Surrogate-model predictions

Compound	Space group	Case	Functional	Result
monoclinic ZrO2	P21/c	Li on Zr's site next to Ta on Zr's site	ML-estimated HSE06 hybrid DFT	Eb for Li_Zr^{1+} + Ta_Zr^{1+} → (Li_Zr-Ta_Zr)^{2+} (energy cost of separating the pair) 0.02 eV
zinc-blende GaAs	F-43m	C on As's site next to Li on Ga's site	estimated HSE06 hybrid DFT	Eb for neutral pair from neutral constituents (energy cost of separating the pair) 0.26 eV